Machine-learning estimates for possibly hypothetical materials (not first-principles results).

Within ML-r2SCAN, without spin-orbit coupling, over all directions, barium pyrovanadate (Ba2V2O7) in C2/m, no. 12 is found to have an electron effective mass of 4 m_e.